Estimates, from a fitted model

Columns: ML-estimated band gap [electron volts]; ML-estimated melting point [kelvins]; ML-estimated dielectric constant; ML-estimated Debye temperature [kelvin]; ML-estimated atomic volume [Å³]
KAg3S2: 1.29, 1100, 12.7, 190, 22.2
Li0.28Na0.72F: 11.29, 1100, 6.1, 520, 11.31
O8 Sr6 Zr1: 5.02, 2400, 13.0, 430, 16.73
RbBi0.4Sb2.6Se5: 1.02, 840, 47.4, 160, 30.0
I3 Li1 O13 V2 (Ima2): 2.40, 780, 16.9, 310, 13.81
Zn0.99Ga0.01Sb0.01Se0.99: 2.57, 1700, 9.2, 280, 22.8
Cr2 Rb1 Se5 Ta1 Te1: 0.54, 1300, 14.7, 190, 24.7
PdSe1.8O0.2: 0.70, 910, 17.1, 200, 20.9
B1 Gd1 S3: 2.84, 1400, 14.3, 310, 19.45
K3 P2 S8 Sm1: 3.04, 1100, 9.2, 220, 26.5
Y3Tl0.8Cu0.2SiSe7: 1.87, 1400, 17.1, 230, 24.2
Tb0.04Gd0.96BSb2O8: 3.48, 1600, 11.1, 410, 12.40
Pb0.795Eu0.2049Y0.0021Sn1.03O2.92: 3.04, 1600, 38.2, 380, 13.92
Eu0.15Pb0.85Se: 0.54, 1400, 142, 170, 29.0
Ba3Ge0.98Bi0.02S5: 2.85, 1600, 13.3, 230, 27.5
Li0.9Na0.1Bi3Cl2O4: 3.33, 1000, 30.3, 220, 17.88
K3Bi2Br9: 2.63, 780, 13.1, 130, 35.9
Ga1 S3 Sb1 (Pnma): 2.11, 920, 20.3, 230, 24.2
W0.8P0.2S2: 1.96, 1500, 10.3, 240, 18.88
Ba0.08Pb0.92S: 0.78, 1300, 165, 200, 26.7
Cs2KYI6: 3.84, 970, 6.8, 110, 47.9
Zn0.9869Cd0.0201Te0.945Sb0.049: 2.07, 1400, 10.6, 220, 28.3
Bi1 Fe2 Li1 O5: 1.83, 1400, 24.3, 380, 11.95
Hf3 Ni3 Sn4 (I-43d): 0.33, 1600, 28.6, 320, 18.58